Surrogate-model predictions

## Pt2Ge(10-10)/SrAg5(0001) junction
ML-estimated r2SCAN+rVV10 results
interfacial work of separation: 2.6 J m-2

## ZrNi3(0001)/Ir2P(111) junction
ML-estimated r2SCAN+rVV10 results
interfacial work of separation: 3.9 J m-2

## Re(0001) on top of antifluorite-structured Li2O(111)
ML-estimated r2SCAN+rVV10 results
remark: this method failed a lab check: a work of adhesion's change between two substrates
interfacial work of separation: 0.7 J m-2

## P-43m Cu3NbSe4(100) on P4/nmm LaSF(001)
ML-estimated r2SCAN+rVV10 results
interfacial work of separation: 0.9 J m-2

## TaO2(100)/Ag2SO4(001) junction
ML-estimated r2SCAN+rVV10 results
remark: this method failed a lab check: work of separation
interfacial work of separation: 1.5 J m-2

## Pnma Pd3B(110) on C2/c CaGa4O7(20-1)
ML-estimated r2SCAN+rVV10 results
remark: this method failed a lab check: work of separation
interfacial work of separation: 1.3 J m-2

## Pm-3m LuMg(111) on I4/mmm Pa(101)
ML-estimated r2SCAN+rVV10 results
interfacial work of separation: 3.2 J m-2

## TiRe(111)/Sn2S3(001) junction
ML-estimated r2SCAN+rVV10 results
remark: this method failed a lab check: work of separation
interfacial work of separation: 3.1 J m-2

## LaCuOS(001)/Cu2ZnSnSe4(100) junction
ML-estimated r2SCAN+rVV10 results
interfacial work of separation: 0.9 J m-2

## NbSi2(10-10)/Cu15Si4(110) junction
ML-estimated r2SCAN+rVV10 results
interfacial work of separation: 3.7 J m-2

## Ni2In3(01-11)/Ag(111) junction
ML-estimated r2SCAN+rVV10 results
interfacial work of separation: 1.8 J m-2

## Hf3Ge2(100)/Pd3S(001) junction
ML-estimated r2SCAN+rVV10 results
interfacial work of separation: 4 J m-2

## NbB2(10-11)/As2SO6(001) junction
ML-estimated r2SCAN+rVV10 results
remark: this method failed a lab check: work of separation
interfacial work of separation: 0.7 J m-2

## ScB2(10-11)/La10Si8O3(10-10) junction
ML-estimated r2SCAN+rVV10 results
interfacial work of separation: 2.2 J m-2

## Pnma Sb2Se3(100) on R-3m LaCuO2(01-12)
ML-estimated r2SCAN+rVV10 results
interfacial work of separation: 0.5 J m-2

## Os(10-10)/LaPb3(111) junction
ML-estimated r2SCAN+rVV10 results
interfacial work of separation: 2.9 J m-2

## LaRh2(110)/ZrB12(110) junction
ML-estimated r2SCAN+rVV10 results
interfacial work of separation: 4.1 J m-2

## Pm-3m MgPd(111) on P63/mmc Ti3SiC2(0001)
ML-estimated r2SCAN+rVV10 results
interfacial work of separation: 3.5 J m-2

## Y(0001) on top of wurtzite-structured GaN(10−10)
ML-estimated r2SCAN+rVV10 results
remark: this method failed its lab check
interfacial work of separation: 2.9 J m-2

## monoclinic HfZrO4(001) [ferroelectric hafnia (100)]/hexagonal CdSe(11-20) junction
ML-estimated r2SCAN+rVV10 results
interfacial work of separation: 0.8 J m-2

## Fe(111)/Zr2Se(010) junction
ML-estimated r2SCAN+rVV10 results
interfacial work of separation: 3.6 J m-2

## Pt2B(0001)/HfB2(11-20) junction
ML-estimated r2SCAN+rVV10 results
interfacial work of separation: 4.4 J m-2

## I4/mcm Nb5Si3(100) on Pbca HfO2(001)
ML-estimated r2SCAN+rVV10 results
remark: this method failed a lab check: work of separation
interfacial work of separation: 2.3 J m-2

## Cu(100)/PbTe(100) junction
ML-estimated r2SCAN+rVV10 results
remark: this method failed a lab check: work of separation
interfacial work of separation: 1.4 J m-2